Estimates, from a fitted model

Update: Nd2Mn3Cu9Sb7 ML-estimated phonon thermal conductivity is 1.24 W/(m K). Update: Ce0.8645Fe4Pd0.0455Sb11.97 ML-estimated phonon thermal conductivity is 2.42 W/(m K).